Values estimated by a neural network for materials that may not exist (not simulated directly):

Calculations on C on Sb's site in Nb6GaSb5Te11 (R-3m) with ML-r²SCAN with HSE06 band edges (remark: further charges may be stable) yield a trap level E_t − E_v (0/-) of 0.30 eV. With ML-DD-RSH-CAM, we obtain for the O vacancy in trigonal uranium(VI) oxide (P3̄m1, No. 164) (remark: further charges may be stable) a trap level E_t − E_v (0/-) of 3.54 eV. With ML-DD-RSH-CAM, we obtain for N substituting for O in monoclinic LiCuCO₃ (P2₁/c, No. 14) (remark: further charges may be stable) a trap level E_t − E_v (0/-) of 2.82 eV. With ML-hybrid DFT (HSE06), we obtain for Mg substituting for Al in tetragonal AgHg₂AlS₄ (I4̄2m, No. 121) (remark: further charges may be stable) a trap level E_t − E_v (0/-) of 0.16 eV.